| crystal | symmetry | theory | S-wave velocity V$_S$ [km s⁻¹] |
|---|---|---|---|
| La2Ni2Al | C2/c | ML-DFT-r2SCAN | 1.95 |
| Ta$_3$V$_6$Si$_2$As | Ama2, no. 40 | ML-DFT-r2SCAN | 3.33 |
| Sr3Ir2Pt4 | C2/m | ML-DFT-r2SCAN | 1.89 |
| Hf$_{12}$TaTi$_4$Zn$_3$Ga$_4$ | P4/mmm, no. 123 | ML-DFT-r2SCAN | 2.24 |
| HfGeAs | P4/nmm, no. 129 | ML-DFT-r2SCAN | 2.75 |
| Sc2BeS4 | C2/m | ML-r2SCAN+rVV10 | 3.78 |
| NbTe$_4$ | C2/m, no. 12 | ML-DFT-r2SCAN | 1.44 |
| Mg8Sc8Al7InS32 | Imma | ML-DFT-r2SCAN | 3.60 |